amorphous Ti51S49 oxide; ML-r²SCAN (remark: a learned potential made the glass); estimated gap with tail states: 2.6 eV
Fr2AgBi intermetallic (Cmcm, No. 63), temperature: 300; ML-r²SCAN+rVV10; r2SCAN-BTE orientationally averaged lattice thermal conductivity at room temperature in the isotopically pure limit: 0.5 W/mK
Mg2Nb5Pd2Rh2 intermetallic (P3m1, No. 156); ML-r²SCAN; bulk resistivity at room temperature: 53 μΩ-cm
a-Ba0.52Ta0.48O1.72; ML-r²SCAN+rVV10 (remark: a learned potential made the glass); per-atom formation energy: -3.2 eV/atom
ordered Ba1.75Ca0.25ZnSb2 (P-1, No. 2), Si_Sb defect; ML-r²SCAN with HSE06 band edges (remark: further charges may be stable); acceptor ionization energy (0/−): 0.1 eV
CuAl2SbO6 (P6_3/mcm, No. 193); ML-r²SCAN+rVV10 (remark: without LO-TO splitting); highest phonon wavenumber at q = 0 (without LO–TO splitting): 813 cm^-1
calcium hafnium uranium nitride Ca5Hf8U2N18 (R-3, No. 148); ML-r²SCAN; ε∞ (r2SCAN): 7.6
β-Al1.5In0.25Ga0.25O3/β-AlGaO3 heterojunction on β-Al0.75Ga1.25O3(010); an ML model of a dielectric-dependent hybrid + spin-orbit coupling (remark: this method failed a lab check); conduction band step from β-Al1.5In0.25Ga0.25O3 to β-AlGaO3: 0.2 eV